Values estimated by a neural network for materials that may not exist (not calculations):

Formula, Symmetry, System, Method, Surface energy [J/m²]
K2GeTeO6, R3, (01-12) surface plane, ML-r2SCAN, 0.55
K2GeH6, P3m1, (10-10) surface, ML-r2SCAN, 0.15
YZrSe3, C2, (130) surface plane, ML-r2SCAN+rVV10, 0.65
PaGa2, P6_3/mmc, (10-10) surface plane, ML-r2SCAN, 1.47